{"formula": "hexagonal Ti₆Al₄C₇", "sg": "No. 187", "case": "(101̄2)-oriented surface", "xc": "ML-r2SCAN meta-GGA", "surface energy σ [J/m^2]": 2.15}
{"formula": "Pm3̄m YAg (100) deposited on P4₂/mnm Bi₂MgO₆ (100)", "xc": "ML-r²SCAN+rVV10 with HSE06 band edges", "remark": "this method failed a lab check", "electron Schottky barrier [eV]": -0.98}